Estimates from a network trained on simulations for materials that may not exist (not first-principles results).

We ran ML-r²SCAN+rVV10 on Fm-3m Pt(111) on R3m KBrO3(11-20) (remark: this method failed a lab check) and found that its separation work is 0.71 J m⁻².
We ran ML-r²SCAN+rVV10 on the cubic Mo$_3$Ga(110)/cubic silicon(100) interface, fit 4 (remark: this method failed a lab check) and found that its separation work is 4.34 J m⁻².
We ran ML-r²SCAN+rVV10 on I-42d AgGaSe2(110) on P63/mmc Cr2AlC(0001) (remark: this method failed a lab check) and found that its separation work is 2.74 J m⁻².
When the trigonal zirconium diselenide (0001)/hexagonal silicon nitride (0001) interface is calculated with ML-r²SCAN+rVV10 (remark: this method failed a lab check), the separation work is 0.62 J m⁻².
We ran ML-r²SCAN+rVV10 on the hexagonal chromium antimonide (0001)/fcc gold(111) interface (remark: this method failed a lab check) and found that its separation work is 2.54 J m⁻².
We ran ML-r²SCAN+rVV10 on the half-Heusler LiAlGe(100)/monoclinic Ni$_3$Sn$_4$(001) interface (remark: this method failed a lab check) and found that its separation work is 1.84 J m⁻².
We ran ML-r²SCAN+rVV10 on the trigonal CaO$_2$H$_2$(0001)/tetragonal tellurium dioxide (110) interface (remark: this method failed a lab check) and found that its separation work is 0.50 J m⁻².
When the monoclinic Ga$_4$GeO$_8$(20-1)/hexagonal tungsten diboride (0001) interface, fit 2 is calculated with ML-r²SCAN+rVV10 (remark: this method failed a lab check), the separation work is 2.38 J m⁻².
We ran ML-r²SCAN+rVV10 on I41/amd Sn(100) on Fm-3m ThO2(111) (remark: this method failed a lab check) and found that its separation work is 0.53 J m⁻².
We ran ML-r²SCAN+rVV10 on R-3 MnTiO3(01-12) on I-42m Cu2CdSnS4(001) (remark: this method failed a lab check) and found that its separation work is 0.78 J m⁻².
When P63/mmc AuSn(0001) on P63/m Si3N4(0001) is calculated with ML-r²SCAN+rVV10 (remark: this method failed a lab check), the separation work is 1.88 J m⁻².
When the fluorite-type mercuric fluoride (100)/tetragonal AlGaAs$_2$(001) [zincblende (100)] interface, fit 3 is calculated with ML-r²SCAN+rVV10 (remark: this method failed a lab check), the separation work is 2.45 J m⁻².